Estimates for ideal, clean interfaces

Formula & Method & Remark & Work of separation [J/m^2] \\
\hline
Pm3̄m ThTe(110) deposited on F4̄3m AlP(110) & ML-estimated r2SCAN+rVV10 & this method failed a lab check: work of separation & 1.5 \\
P63/mcm Sc5Ge3(10-11) on I4/mmm NbGa3(101) & ML-estimated r2SCAN+rVV10 & - & 3 \\
Na(110) on AlF₃(112̄0) & ML-estimated r2SCAN+rVV10 & this method failed a lab check: a work of adhesion's change between two substrates & 0.6 \\
I4/m CsAgO(110) deposited on Pbcn MgNb₂O₆(100) & ML-estimated r2SCAN+rVV10 & - & 1.3 \\